Surrogate-model predictions

Task: estimate the surrogate r²SCAN result for As_i migration in α-quartz silica [P3_221, trigonal] (q=0).
Answer: migration barrier 0.66 eV

Q: What does estimated HSE give for interstitial C next to interstitial O in alpha-Al2O3 [R-3c]?
A: The E_bind for C_i^{+1} + O_i^{-2} ⇌ (C_i–O_i)^{-1} (positive if bound) is 2.25 eV.

Q: What does ML-predicted HSE give for an O–Cr defect pair (O_N–Cr_i) in GaN (gallium nitride)?
A: The E_bind for O_N^{+1} + Cr_i^{0} ⇌ (O_N–Cr_i)^{+1} (positive if bound) is 0.35 eV.

Q: What does surrogate HSE give for a Ga–P defect pair (GaSi–PO) in Si2N2O (disilicon dinitride oxide) [Cmc2_1, orthorhombic] (remark: shallow levels aren't counted)?
A: The donor ionization energy (+1/0) is 4.93 eV.

Task: estimate the estimated HSE result for an Ag–C defect pair (Ag_Hf–C_i) in baddeleyite-type hafnia (remark: shallow levels aren't counted).
Answer: trap level Et − Ev (−1/−2) 3.78 eV

Task: estimate the estimated HSE result for a C–C defect pair (CS–CS) in 2H-tungsten disulfide.
Answer: E_bind for n-type limit, EF = Ec (positive if bound) 0.02 eV

Q: What does ML-HSE give for a Mg–Y defect pair (MgCu–YCu) in Cu2O (copper(I) oxide) [Pn-3m, cubic]?
A: The E_bind for neutral defects (positive if bound) is 0.22 eV.

Task: estimate the ML-HSE result for a Li–C defect pair (Li_C–C_i) in 4H-silicon carbide [P6_3mc, hexagonal] (remark: shallow levels aren't counted).
Answer: trap level Et − Ev (+3/+2) 0.46 eV